# Properties predicted by machine learning for possibly hypothetical materials

ML-r²SCAN+rVV10 with HSE06 band edges predicts that a film of Cr(110) on rutile-type SnO2(110) has an electron barrier of -0.44 eV.

ML-r2SCAN gives Mo solute in Rh at 800 K a free energy of segregation to grain boundaries of -0.16 eV.

ML-r2SCAN gives FeNiSn (space group Cmcm) a bulk modulus of 135 GPa.

ML-r²SCAN+rVV10 predicts that amorphous Ba62Ge30W8 oxide (remark: a learned potential made the glass) has a density of 5.41 g/cm³.

ML-r2SCAN predicts that a-AlPZnSiOx (Al:P:Zn:Si = 45:30:14:11) (remark: a learned potential made the glass) has a static dielectric constant of 6.17.

ML-r2SCAN gives a-Zr-Si-Sc-O-N (cation ratio Zr:Si:Sc = 48:44:8, N/(N+O) = 0.49) (remark: a learned potential made the glass) a static dielectric constant of 17.8.

ML-r2SCAN gives AlZnAsTe (space group R3m) a static dielectric constant of 10.6.

ML-r2SCAN gives SrGe4O9 (space group P321) a mean linear thermal expansion at 300 K of 6.0 ppm/K.

ML-r²SCAN+rVV10 predicts that BiF3(010) (Pnma) on top of BaS(100) (Fm-3m) (remark: this method failed a lab check) has a work of separation of 0.72 J/m².

ML-r2SCAN gives C8H7Br2NO (space group P21/c) a static dielectric constant of 4.25.

ML-HSE06 + spin-orbit coupling gives the Si0.90625Sn0.09375/Si0.84375Ge0.15625 interface on AlAs(110) (remark: this method failed a lab check) an electron barrier from the first layer into the second of -0.05 eV.

ML-r²SCAN+rVV10 predicts that PuNa2Br2F4 (space group C2/m) has an electron effective mass of 32 m_e.

ML-r²SCAN with HSE06's shift predicts that a-BiTaZrOx (Bi:Ta:Zr = 47:27:26) (remark: a learned potential made the glass; this method failed a lab check) has an estimated Tauc gap of 3.84 eV.

ML-r²SCAN+U+rVV10 predicts that V2TiO7 (space group R-3) has an estimated band gap of 2.49 eV.

ML-r²SCAN with HSE06 band edges predicts that a C(O) center in MgSrP3O2N5 (space group P21/c) (under the most favorable growth conditions for the defect) (remark: further charges may be stable) has a formation energy with Fermi level in mid gap of 3.80 eV.

an ML model of an optimally tuned hybrid with spin-orbit coupling predicts that P2Pb4BrClO8 (space group P3) has an estimated band gap of 4.48 eV.